Estimates from a network trained on simulations for materials that may not exist (not calculations)

| Formula | Symmetry | Case | Method | Remark | (+1/0) donor level above the valence band [eV] |
|---|---|---|---|---|---|
| ordered MgSe0.75S0.25 | P-43m | S-on-Mg antisite defect | ML-DD-RSH-CAM | further charges may be stable | 1.47 |